melt-quenched amorphous Hf₀.₄Zr₀.₃₃La₀.₂₇Ox | ML-r2SCAN+rVV10 (remark: a learned potential made the glass) | E_form: -3.75 eV per atom
melt-quenched amorphous Al₀.₅₄Sr₀.₂₃Ta₀.₂₃Ox | ML-r2SCAN+rVV10 (remark: a learned potential made the glass) | E_form: -3.22 eV per atom
melt-quenched amorphous Si₀.₆₇P₀.₂₇Al₀.₀₆Ox | ML-r2SCAN+rVV10 (remark: a learned potential made the glass) | E_form: -2.78 eV per atom
melt-quenched amorphous Hf–Sb–Se (17 at.% Hf, 4 at.% Sb and 79 at.% Se) | ML-r2SCAN+rVV10 (remark: a learned potential made the glass) | E_form: -0.60 eV per atom
melt-quenched amorphous Ta₀.₅Hf₀.₂₉Si₀.₁₅Zr₀.₀₆Ox | ML-r2SCAN+rVV10 (remark: a learned potential made the glass) | E_form: -3.22 eV per atom
amorphous Al58Sb36Mg6 oxide | ML-r2SCAN+rVV10 (remark: a learned potential made the glass) | E_form: -2.50 eV per atom
melt-quenched amorphous Sn₀.₆₇W₀.₂Ga₀.₁₃Ox | ML-r2SCAN+rVV10 (remark: a learned potential made the glass) | E_form: -1.86 eV per atom
amorphous Sn43Zn26In19Hf12 oxide | ML-r2SCAN+rVV10 (remark: a learned potential made the glass) | E_form: -1.99 eV per atom